In0.6875Al0.3125As/Al0.875Ga0.125As on Al0.9375Ga0.0625As(001) was studied in ML-HSE06 with spin–orbit coupling (remark: this method failed a lab check), where its E_v(In0.6875Al0.3125As) - E_v(Al0.875Ga0.125As) equals 0.6 eV.
the interface of Ga0.0625Al0.9375As with Ga0.625In0.375P, (001) orientation, at the in-plane lattice constant of GaAs was studied in ML-HSE06 with spin–orbit coupling (remark: this method failed a lab check), where its E_v(Al0.9375Ga0.0625As) - E_v(In0.375Ga0.625P) equals -0.1 eV.
Within ML-HSE06 with spin–orbit coupling, GaAs0.125P0.875/In0.375Al0.625P on GaAs(001) (remark: this method failed a lab check) is found to have an E_v(GaAs0.125P0.875) - E_v(In0.375Al0.625P) of 0.6 eV.
the interface of Ga0.9375In0.0625N with Ga0.875In0.125N, (10−10) orientation, at the in-plane lattice constant of GaN was studied in ML-HSE06 with spin–orbit coupling (remark: this method failed a lab check), where its E_v(In0.0625Ga0.9375N) - E_v(In0.125Ga0.875N) equals -0.1 eV.
Al0.1875Ga0.8125As/ZnSe0.8125Te0.1875 on GaAs0.25P0.75(001) was studied in ML-HSE06 with spin–orbit coupling (remark: this method failed a lab check), where its E_v(Al0.1875Ga0.8125As) - E_v(ZnSe0.8125Te0.1875) equals 0.5 eV.
Ge0.875Sn0.125/Si0.40625Ge0.59375 on Si0.25Ge0.75(001) was studied in ML-HSE06 with spin–orbit coupling (remark: this method failed a lab check), where its E_v(Ge0.875Sn0.125) - E_v(Si0.40625Ge0.59375) equals 0.6 eV.
Within ML-HSE06 with spin–orbit coupling, the interface of Ga0.5In0.5P with Zn0.9375Mg0.0625S0.3125Se0.6875, (001) orientation, at the in-plane lattice constant of GaAs (remark: this method failed a lab check) is found to have an E_v(In0.5Ga0.5P) - E_v(Zn0.9375Mg0.0625S0.3125Se0.6875) of 0.6 eV.
Within ML-HSE06 with spin–orbit coupling, the interface of Mg0.25Zn0.75Se with Ga0.625Al0.375As, (110) orientation, at the in-plane lattice constant of GaAs (remark: this method failed a lab check) is found to have an E_v(Zn0.75Mg0.25Se) - E_v(Al0.375Ga0.625As) of -1.0 eV.
In0.4375Al0.5625As0.9375P0.0625/In0.75Al0.25P on GaAs(001) was studied in ML-HSE06 with spin–orbit coupling (remark: this method failed a lab check), where its E_v(In0.4375Al0.5625As0.9375P0.0625) - E_v(In0.75Al0.25P) equals 0.3 eV.
the interface of Al0.25Ga0.75As0.5625Sb0.4375 with GaAs0.125P0.625Sb0.25, (001) orientation, at the in-plane lattice constant of InP was studied in ML-HSE06 with spin–orbit coupling (remark: this method failed a lab check), where its E_v(Al0.25Ga0.75As0.5625Sb0.4375) - E_v(GaAs0.125P0.625Sb0.25) equals 0.0 eV.
the interface of Ga0.4375Al0.5625N with GaP, (0001) orientation, at the in-plane lattice constant of GaN was studied in ML-HSE06 with spin–orbit coupling (remark: this method failed a lab check), where its E_v(Al0.5625Ga0.4375N) - E_v(GaP) equals -1.0 eV.
Within ML-HSE06 with spin–orbit coupling, the interface of In0.125Al0.6875Ga0.1875As with InP, (001) orientation, at the in-plane lattice constant of AlAs (remark: this method failed a lab check) is found to have an E_v(In0.125Al0.6875Ga0.1875As) - E_v(InP) of 0.0 eV.
Within ML-HSE06 with spin–orbit coupling, the interface of Cd0.4375Mg0.5625S0.25Se0.75 with AlSb, (001) orientation, at the in-plane lattice constant of GaSb (remark: this method failed a lab check) is found to have an E_v(Cd0.4375Mg0.5625S0.25Se0.75) - E_v(AlSb) of -1.7 eV.
the interface of Ga0.4375In0.5625As with In0.75Al0.25As0.875Sb0.125, (001) orientation, at the in-plane lattice constant of In0.75Al0.25As was studied in ML-HSE06 with spin–orbit coupling (remark: this method failed a lab check), where its E_v(In0.5625Ga0.4375As) - E_v(In0.75Al0.25As0.875Sb0.125) equals 0.0 eV.
Within ML-HSE06 with spin–orbit coupling, In0.4375Al0.3125Ga0.25As/In0.1875Al0.8125As0.5625Sb0.4375 on InAs(001) (remark: this method failed a lab check) is found to have an E_v(In0.4375Al0.3125Ga0.25As) - E_v(In0.1875Al0.8125As0.5625Sb0.4375) of 0.0 eV.
Within ML-HSE06 with spin–orbit coupling, the interface of Sn0.09375Ge0.90625 with Al0.5625Ga0.4375As0.3125P0.6875, (001) orientation, at the in-plane lattice constant of Ge (remark: this method failed a lab check) is found to have an E_v(Ge0.90625Sn0.09375) - E_v(Al0.5625Ga0.4375As0.3125P0.6875) of 1.3 eV.
Within ML-HSE06 with spin–orbit coupling, the interface of Ga0.875In0.125P with AlP0.6875As0.3125, (001) orientation, at the in-plane lattice constant of AlAs (remark: this method failed a lab check) is found to have an E_v(In0.125Ga0.875P) - E_v(AlAs0.3125P0.6875) of 0.4 eV.
Within ML-HSE06 with spin–orbit coupling, the interface of GaAs with Mg0.875Zn0.125S, (110) orientation, at the in-plane lattice constant of GaAs (remark: this method failed a lab check) is found to have an E_v(GaAs) - E_v(Zn0.125Mg0.875S) of 2.4 eV.
Within ML-HSE06 with spin–orbit coupling, Ge/GaSb on GaAs(001) (remark: this method failed a lab check) is found to have an E_v(Ge) - E_v(GaSb) of -0.5 eV.
Within ML-HSE06 with spin–orbit coupling, In0.1875Al0.8125As0.625Sb0.375/GaAs0.6875Sb0.3125 on InAs(110) (remark: this method failed a lab check) is found to have an E_v(In0.1875Al0.8125As0.625Sb0.375) - E_v(GaAs0.6875Sb0.3125) of -0.4 eV.
Within ML-HSE06 with spin–orbit coupling, Hg0.25Mg0.75Se0.75Te0.25/GaSb on GaSb(110) (remark: this method failed a lab check) is found to have an E_v(Hg0.25Mg0.75Se0.75Te0.25) - E_v(GaSb) of -1.6 eV.
the interface of Ga0.3125Al0.6875Sb with In0.4375Al0.5625As0.5Sb0.5, (001) orientation, at the in-plane lattice constant of GaSb was studied in ML-HSE06 with spin–orbit coupling (remark: this method failed a lab check), where its E_v(Al0.6875Ga0.3125Sb) - E_v(In0.4375Al0.5625As0.5Sb0.5) equals 0.2 eV.
Within ML-HSE06 with spin–orbit coupling, the interface of Ge0.21875Si0.78125 with Si, (110) orientation, at the in-plane lattice constant of Si0.25Ge0.75 (remark: this method failed a lab check) is found to have an E_v(Si0.78125Ge0.21875) - E_v(Si) of 0.1 eV.
the interface of Ga0.875Al0.125As with C, (110) orientation, at the in-plane lattice constant of Ge was studied in ML-HSE06 with spin–orbit coupling (remark: this method failed a lab check), where its E_v(Al0.125Ga0.875As) - E_v(C) equals 0.8 eV.